Estimates from a network trained on simulations for possibly hypothetical materials (not first-principles results).

ML-DFT (r2SCAN) run on Sc3Ni4Zn in No. 166 finished: mean acoustic wave velocity = 2.80 km/s
ML-DFT (r2SCAN) run on YHf2Zn9 in No. 166 finished: mean acoustic wave velocity = 2.95 km/s
ML-DFT (r2SCAN) run on TaNbAl3Ni in Pmma finished: mean acoustic wave velocity = 4.06 km/s
ML-DFT (r2SCAN) run on LaPd4B in No. 191 finished: mean acoustic wave velocity = 2.67 km/s
ML-DFT (r2SCAN) run on VReBe4 in No. 216 finished: mean acoustic wave velocity = 5.31 km/s
ML-DFT (r2SCAN) run on Rb2PO3F in No. 62 finished: mean acoustic wave velocity = 2.10 km/s
ML-DFT (r2SCAN) run on YMg7 in No. 215 finished: mean acoustic wave velocity = 3.32 km/s
ML-r2SCAN+U run on LiMo3S4(AsS4)3 in No. 25 finished: mean acoustic wave velocity = 2.16 km/s
ML-r2SCAN+U run on VP3O11 in C2/c finished: mean acoustic wave velocity = 3.23 km/s
ML-r2SCAN+rVV10 run on Ti2In3Te in No. 71 finished: mean acoustic wave velocity = 2.64 km/s
ML-r2SCAN+rVV10 run on Ni2MnSe3 in P21/m finished: mean acoustic wave velocity = 1.97 km/s
ML-DFT (r2SCAN) run on Ba3Hf6Co4Ni2C3 in Cm finished: mean acoustic wave velocity = 2.33 km/s